Machine-learning estimates, not calculations

P21/c Pd7Se2(001) on P63/mmc Zn(0001) was studied in ML-estimated r2SCAN+rVV10, where its ideal work of separation equals 2.39 J/m^2.

the NdMg<sub>2</sub>(100)/GdSb(100) interface was studied in ML-estimated r2SCAN+rVV10, where its ideal work of separation equals 1.89 J/m^2.